Predictions of a model fitted to DFT

| formula | symmetry | method | remark | result |
|---|---|---|---|---|
| C20H14ZnN16S2 | P-1 | ML-r2SCAN+rVV10 | - | estimated band-gap energy 2.82 eV |
| Ba16HgHf3O24 | P-1 | ML-r2SCAN | - | ΔHf -2.89 eV/atom |
| HfTi3C2Sb2 | P3m1 | ML-PBEsol | - | room-temperature resistivity 24.8 μΩ-cm |
| Cs3Y2TiRuO10 | P21 | ML-HSE06 | - | high-frequency dielectric constant 4.37 |
| AlxGa1−xAs (x = 0.25)/Al0.75Ga0.25As0.8125P0.1875 heterojunction, (110) orientation, at the in-plane lattice constant of GaAs | - | ML-HSE06 + spin-orbit coupling | this method failed a lab check | band offset VBM(first layer) − VBM(second layer) 0.36 eV |
| Li3Zr4F19 | P-1 | ML-r2SCAN | - | electron band mass 16.9 mₑ |
| NiCu2Zn5 | I4/mmm | ML-r2SCAN | - | ΔHf -0.13 eV/atom |
| CsBiMnI6 | P312 | ML-r2SCAN+U+rVV10 | - | electron band mass 0.96 mₑ |
| film of P4/mbm Hf3Ge2 (110) on Aea2 Si2CN4 (100) | - | ML-r2SCAN+rVV10 with HSE06 band edges | this method failed a lab check | n-type SBH 2.82 eV |
| Pt (111) on top of ZrO2-ended BaZrO3 (001) | - | ML-r2SCAN+rVV10 with HSE06 band edges | - | n-type SBH 2.50 eV |
| BaGe2Se5 | Fd-3m | ML-HSE06 | - | estimated band-gap energy 2.28 eV |
| a-ZrO2–Ta2O5–HfO2 (61.3 mol% ZrO2, 15.6 mol% Ta2O5, 23.1 mol% HfO2) | - | ML-r2SCAN with HSE06's shift | a learned potential made the glass; this method failed a lab check | estimated Tauc gap energy ET 4.89 eV |